Sc2Ga7Ge2B6Ir21 (Fdd2) by ML-r²SCAN → spin polarization of the current 6 %